These calculated values have been blurred a little, so none is exact

approximate HSE06 gives the As–Sn complex (As_Ga–Sn_Ga) in GaAs (gallium arsenide) a transition level above valence band (+1/0) of 1.5 eV.
approximate HSE06 predicts that the vacancy–vacancy complex (Vac_O–Vac_O) in α-alumina has a binding energy (positive if they attract) (between neutral defects) of 1 eV.
approximate HSE06 predicts that the P–P complex (P_Si–P_Si) in 4H-silicon carbide (P6_3mc, #186) has a binding energy (positive if they attract) (P_Si(+1) + P_Si(+1) + e⁻ → P_Si–P_Si(+1)) of 0.18 eV.
approximate r2SCAN gives diffusion of interstitial Pd in zircon-type ZrSiO4 (2+ charge state) a migration barrier (along [0 0 1]) of 1.05 eV.
approximate HSE06 predicts that the Be–Mg complex (Be_C–Mg_C) in C (carbon) (Fd-3m, #227) has a binding energy (positive if they attract) (between neutral defects) of 6.72 eV.
approximate HSE06 predicts that the P–Ti complex (P_Si–Ti_Hf) in HfSiO4 (hafnium silicate) (I4_1/amd, #141) (remark: P_Si–Ti_Hf(-5) may not be converged) has a transition level above valence band (-3/-5) of 7.13 eV.
approximate r2SCAN gives diffusion of interstitial B in WC-type tantalum nitride a migration barrier (within the (0 0 1) plane) of 0.97 eV.
approximate HSE06 predicts that the Cl–Li complex (Cl_O–Li_Ga) in beta-gallium oxide (C2/m, #12) has a transition level above valence band (+1/0) of 0.78 eV.